Machine-learning estimates for materials that may not exist (not first-principles results)

## monoclinic I2OPb2 (C2/m), Al on the I site (Al_I), under the most favorable growth conditions for the defect
ML-r2SCAN with HSE06 band edges results
remark: further charges may be stable
formation energy in the 0 charge state with the Fermi level at the valence band maximum: 3.6 eV

## rhombohedral Co39Ge26KNa2 (R3m)
ML-r2SCAN results
volume per atom: 13 A^3/atom

## tetragonal Fe4Nb5P4 (I4/m), (310) face
ML-r2SCAN results
azimuthally averaged tensile surface stress: 1.8 N/m

## P-3m1 Sm2O2Se(01-11) on P21/c Bi2O3(10-1)
ML-r2SCAN+rVV10 with HSE06 band edges results
remark: 4f levels left out
electron barrier from the substrate into the film: 0.8 eV

## monoclinic BeIn2O6Si (C2)
ML-r2SCAN results
dE_g/dP: 36 meV/GPa

## orthorhombic AuPd5Pt6 (Cmmm)
ML-r2SCAN results
smallest principal Drude plasma energy ħω_p: 5.7 eV

## monoclinic Ba2PaRb3Te6 (Pc)
ML-r2SCAN + SOC results
conduction-band spin splitting Δc: 7 meV

## rhombohedral Ca3MoO6 (R-3)
ML-r2SCAN results
estimated min. direct gap (incl. SOC): 3.0 eV

## Co0.73Hf0.06B0.21 glass
ML-r2SCAN results
remark: a learned potential made the glass
average coordination number Z: 12

## monoclinic ordered Ga0.5Al0.5I2 (C2/c)
ML-r2SCAN results
ρ_calc: 3.8 g cm⁻³

## ZnAl2Te2S2 (C2)
ML-r2SCAN + SOC results
r2SCAN Eg w/ SOC: 2.2 eV

## tetragonal Al2CoMo2 (P4/mbm)
ML-r2SCAN results
logarithmic volume derivative of the magnetic moment: 3.1

## Dy2Zn(SeO4)2(TeO3)2 (P21/c)
ML-r2SCAN results
vib. free energy (1000 K): -238 meV/atom

## monoclinic O6SiV2 (Cm)
ML-r2SCAN+U and HSE06 results
k²_max (thickness-shear mode): 7 %

## triclinic Ag3F6Li3O6W2 (P-1)
ML-r2SCAN results
vib. free energy (298 K): 17 meV/atom

## monoclinic ordered Cs2.5Li1.5TiTe4 (C2/c)
ML-r2SCAN shifted to the HSE06 gap results
direct optical absorption onset E_onset at 1 μm⁻¹: 2.0 eV